Machine-learning estimates, not calculations

Si2N2O (space group Cmc21), In on Si's site next to interstitial Fe | ML-predicted HSE | binding energy (positive if they attract) (Fermi level at the conduction band's bottom) -0.37 eV